Estimates, from a fitted model

Columns: ML-estimated c lattice parameter [angstroms]; ML-estimated volume per atom [Å³]; ML-estimated Debye temperature [K]
LaFe₆Sn₆ (No. 191) | 8.23, 17.82, 330
Gd0.96Y0.04VO4 (I41/amd) | 6.19, 13.75, 400
TmBr₃ (thulium(III) bromide) (No. 148) | 16.27, 33.5, 140
AgSb₀.₅₃Zn₀.₄₇Se₂ (No. 122) | 12.72, 25.9, 170
Rb2ZrBr6 (P-3m1) | 7.86, 34.3, 140
NaCaH2PO2 (I4/mmm) | 11.55, 14.12, 390
Sr₂CuTe₀.₂₂W₀.₇₈O₆ (No. 87) | 8.37, 12.42, 370
Y₀.₀₁Ga₀.₉₉N (No. 186) | 5.73, 11.60, 620
Sc0.92Nd0.08CuCd0.03O2 (R-3m) | 19.04, 13.12, 430
AuCuTm₂S₄ (No. 82) | 10.03, 21.0, 230
CsO₄F (No. 141) | 8.01, 19.55, 150
Zr₃Ag₂Sb₇ (No. 166) | 17.82, 24.1, 240
Y₂Ge (No. 194) | 9.83, 25.5, 310
P2Te (P-3m1) | 8.63, 23.4, 260
Nd₃Ni₂B₂As₃ (No. 139) | 18.65, 17.61, 290
Ca₃TiBe₂Si₂P₆S₂₀ (No. 165) | 11.38, 21.8, 300
Li2Si2Fe2O7 (P6122) | 7.04, 10.68, 570
ScAu0.39Pd0.61Al (P-62c) | 5.12, 17.70, 300
KBa₄Nb₃O (No. 140) | 11.40, 37.2, 140
DyCs3Ge2O7 (P63/mcm) | 12.27, 19.52, 270
Sc₃Pd₅ (No. 189) | 7.16, 16.67, 280
TaGeP (No. 129) | 7.82, 15.68, 440
SmSnRh (No. 189) | 3.996, 21.4, 250
CeCuSn3 (I4mm) | 12.11, 24.1, 220
BaLi₂Si₀.₁Ge₀.₉Se₄ (No. 121) | 8.53, 25.2, 220
LiTaSe₂ (No. 194) | 12.78, 17.74, 290
As0.3P0.7 (R-3m) | 13.16, 19.47, 370
YPtCu (P-62m) | 4.943, 18.42, 230
Mn₂.₈Fe₀.₂O₄ (No. 141) | 10.85, 10.90, 480
Na2Tb2Ti3O10 (I4/mmm) | 19.34, 11.92, 540
Cu₈H₂OSb₄ (No. 139) | 10.33, 15.17, 190
MgMo₃O₇ (No. 167) | 12.12, 11.13, 510